{"formula": "Y2Zn5In", "sg": "Cmcm", "xc": "ML-r²SCAN", "bulk modulus [GPa]": 79}
{"formula": "Sr6Zn3Cu2Ir4", "sg": "P4/nmm", "xc": "ML-r²SCAN", "bulk modulus [GPa]": 43.9}
{"formula": "Sc4MgRhCu2", "sg": "R-3m", "xc": "ML-r²SCAN", "bulk modulus [GPa]": 88}
{"formula": "Zr4Mo", "sg": "I4/m", "xc": "ML-r²SCAN", "bulk modulus [GPa]": 104}
{"formula": "InGaSi9Sb2P12", "sg": "P63/m", "xc": "ML-r²SCAN", "bulk modulus [GPa]": 38.2}
{"formula": "Hf5B2Ir6Rh", "sg": "R3m", "xc": "ML-r²SCAN", "bulk modulus [GPa]": 249}
{"formula": "Mg3Co2Ru", "sg": "Cmmm", "xc": "ML-r²SCAN", "bulk modulus [GPa]": 86}
{"formula": "Sr2Sc2Si2O", "sg": "I4/mmm", "xc": "ML-r²SCAN", "bulk modulus [GPa]": 64}
{"formula": "PdRu27Si26", "sg": "Pm-3m", "xc": "ML-r²SCAN", "bulk modulus [GPa]": 284}
{"formula": "Ag3CdZn2Al12", "sg": "Cmm2", "xc": "ML-GGA-PBEsol", "bulk modulus [GPa]": 88}
{"formula": "LiCdAlP2", "sg": "I212121", "xc": "ML-r2SCAN+rVV10", "bulk modulus [GPa]": 68}
{"formula": "CoInNbS3", "sg": "P21/m", "xc": "ML-r²SCAN", "bulk modulus [GPa]": 35.5}
{"formula": "Au2W3N5", "sg": "P-3m1", "xc": "ML-r²SCAN", "bulk modulus [GPa]": 279}
{"formula": "V2W3", "sg": "P4/mmm", "xc": "ML-r²SCAN", "bulk modulus [GPa]": 271}
{"formula": "Al12Ga5Ag2W", "sg": "P312", "xc": "ML-r²SCAN", "bulk modulus [GPa]": 91}
{"formula": "Ga3Re2AuHg", "sg": "I4mm", "xc": "ML-r²SCAN", "bulk modulus [GPa]": 144}
{"formula": "TaAs7H2", "sg": "I4mm", "xc": "ML-GGA-PBEsol", "bulk modulus [GPa]": 35.6}
{"formula": "Ca2Ag3Zn4Ti", "sg": "P-4m2", "xc": "ML-r²SCAN", "bulk modulus [GPa]": 66}
{"formula": "Y6RhS5", "sg": "C2/m", "xc": "ML-r²SCAN", "bulk modulus [GPa]": 85}
{"formula": "LaPaNi2P2", "sg": "P-3m1", "xc": "ML-r²SCAN", "bulk modulus [GPa]": 137}
{"formula": "V13In2", "sg": "P-1", "xc": "ML-r2SCAN+rVV10", "bulk modulus [GPa]": 137}
{"formula": "Ba2Pd3Ga", "sg": "Cmcm", "xc": "ML-r²SCAN", "bulk modulus [GPa]": 56}
{"formula": "YP", "sg": "Fm-3m", "xc": "ML-r2SCAN+rVV10", "bulk modulus [GPa]": 91}
{"formula": "CaYRh2Mn4", "sg": "Amm2", "xc": "ML-r²SCAN", "bulk modulus [GPa]": 78}